Formula; Symmetry; Theory; Hydrostatic bulk modulus [GPa]
Lu3InCo4O12; Immm, no. 71; ML-r2SCAN+U; 215